formula & functional & contact potential [eV] \\
\hline
P63/mmc Ti(10-11) on Fm-3m Ca(111), fit 2 & ML-r2SCAN+rVV10 & 1.0 \\
β′-NbRu(110)/rhombohedral NiS(11-20) & ML-r2SCAN+rVV10 & -1.1 \\
Pmmn Cu3Sn(100) on R-3m SrSn2As2(0001) & ML-r2SCAN+rVV10 & 1.0 \\
cubic ZrIr$_{3}$(100)/tetragonal MoSi$_{2}$(110), fit 4 & ML-r2SCAN+rVV10 & 0.9 \\
Fm-3m TiN(100) on Fd-3m SrPd2(100) & ML-r2SCAN+rVV10 & -1.1 \\
cubic TaC(100)/tetragonal CoSn$_{2}$(101) & ML-r2SCAN+rVV10 & -0.9 \\
pyrite-type PdSb$_{2}$(110)/C49 ZrSi$_{2}$(010) & ML-r2SCAN+rVV10 & 0.7 \\
P63/mmc Co(0001) on Pm-3m VIr3(111) & ML-r2SCAN+rVV10 & -0.4 \\
I41md TaAs(001) on Pnma MoGe2(001), fit 3 & ML-r2SCAN+rVV10 & 0.1 \\
AlB2-type YSi$_{2}$(10-10)/C40 NbGe$_{2}$(10-10), fit 2 & ML-r2SCAN+rVV10 & 0.7 \\
Pm-3m HfIr3(110) on Fm-3m Pt(111) & ML-r2SCAN+rVV10 & -1.1 \\
fcc Al(100)/orthorhombic ScGe(111) & ML-r2SCAN+rVV10 & 0.2 \\
tetragonal Pd$_{4}$Se(001)/hexagonal La(0001) & ML-r2SCAN+rVV10 & 1.4 \\
hexagonal LiPd(0001)/L12 CuAu$_{3}$(100) & ML-r2SCAN+rVV10 & -0.2 \\
tetragonal TiAl(001)/rhombohedral B$_{13}$C$_{2}$(0001) & ML-r2SCAN+rVV10 & -0.6 \\
fcc Al(111)/CsCl-type NdZn(110) & ML-r2SCAN+rVV10 & 0.8 \\